Estimates, from a fitted model

compound | ML-estimated melting point [K]
Ga2BiF9: 937
Ca5Ta3: 1297
LiP2F11: 315
PbBr4: 394
SrC11: 2215
Ce26In9Pd8: 1128
YZnGa4Co2: 1220
orthorhombic Li2CoSiSe4 (#33): 1113